Estimates, from a fitted model

Columns: ML-estimated band gap [eV]; ML-estimated total thermal conductivity [W/(m K)]; ML-estimated Debye temperature [kelvins]
La0.99Co0.01N is 1.3 4.5 352
Sc0.5Ga0.5F3 is 8.8 5.0 413
RbZrPO5 is 5.3 2.4 454
Cr0.7V0.3Se [Fm-3m] is 1.1 2.4 260
Cl0.06I0.94 is 1.2 0.59 102
Si0.21Ge0.79 is 0.9 24 396
Li2SiTeO6 is 5.1 4.2 588
ErP2GdO8 is 7.6 5.1 477